# Estimates from a network trained on simulations for materials that may not exist (not simulated directly)

| Formula | Space group | Method | E_form [eV per atom] |
|---|---|---|---|
| rhombohedral TiSb3O6 | No. 148 | ML-r2SCAN meta-GGA | -1.82 |
| monoclinic Hf5IrSi5 | No. 8 | ML-r2SCAN meta-GGA | -0.85 |
| tetragonal RbNa3H4 | No. 139 | ML-r2SCAN meta-GGA | -0.23 |
| hexagonal Pb5Bi2 | No. 193 | ML-r2SCAN+rVV10 | 0.03 |
| AuSi29N40 | Pm | ML-r2SCAN meta-GGA | -1.13 |
| triclinic Ba3In3N5 | No. 2 | ML-r2SCAN meta-GGA | -0.43 |
| orthorhombic Ca6Ga9Pd2Au | No. 39 | ML-r2SCAN meta-GGA | -0.66 |
| hexagonal CaFe3Ru2 | No. 191 | ML-r2SCAN meta-GGA | 0.11 |
| monoclinic CaSc2Ni | No. 11 | ML-r2SCAN meta-GGA | -0.12 |
| Ga2Sn2O7 | P21/c | ML-r2SCAN+rVV10 | -1.89 |
| rhombohedral Na4MgP2 | No. 166 | ML-r2SCAN+rVV10 | -0.55 |
| trigonal LiNaSiF6 | No. 163 | ML-r2SCAN meta-GGA | -3.40 |
| triclinic Mg2Ag2TeC2O10 | No. 2 | ML-r2SCAN+rVV10 | -1.60 |
| orthorhombic Cr8FeAl | No. 51 | ML-r2SCAN meta-GGA | 0.02 |
| triclinic Cs4FeMo3O12 | No. 1 | ML-r2SCAN+U | -2.14 |
| triclinic potassium ditungstate (K2W2O7) | No. 2 | ML-r2SCANh | -2.36 |